A machine-learned model estimated all of the following values to approximate the stated functional; they are not calculations or measurements. Some random noise has been added.

Surrogate r2SCAN | tungsten at an interstitial site at the Si (001) face beneath a layer of a-Al₀.₆Nd₀.₄O₁.₅ (remark: an idealized interface; a learned potential made the glass) | segregation energy per dopant atom | -0.1 eV
The relaxed work of separation (impurity left on the energetically preferred surface) for K (110) on TiN (110) with a sheet density of 2.6e14 sulfur atoms per cm² between them (remark: this method has passed no lab check, and failed one on pairs that react), according to surrogate r²SCAN+rVV10, is 1.3 J/m2.
Surrogate r2SCAN | one scandium atom in an interstitial position at the plane of contact between Cu and Si (111) (remark: an idealized interface) | interface segregation energy (lowest-energy interface site minus semiconductor bulk site) | -0.8 eV
Applied to substitutional aluminum at the interface that SiGe (110) forms with La₃In (remark: an idealized interface), surrogate r2SCAN gives the interface segregation energy as -1.1 eV.
Note that the surrogate HSE06 neutral-interstitial binding energy for an extra zirconium atom between lattice sites held at the SbV complex in Ge (germanium) is 2.9 eV.
Note that the surrogate r²SCAN+rVV10 work of separation after relaxation for In (101) bonded to NbB (010) with 1.2e15 magnesium atoms per square centimetre in between (remark: this method has passed no lab check, and failed one on pairs that react) is about 1.37 J/m2.
The value we adopt for the surrogate r2SCAN relaxed film-substrate work of separation of the Ni (111)/MgGa₂O₄ (001) stack with chlorine at 12.3 atoms per nm² between the layers (remark: not checked against measurements) is about 0.2 J/m2.
Q: What is the surrogate HSE06 E$_{bind}$ (positive means attraction) for neutral pair from neutral constituents for Cd on B's site next to interstitial Al in BN (F-43m)? A: 5.17 eV.
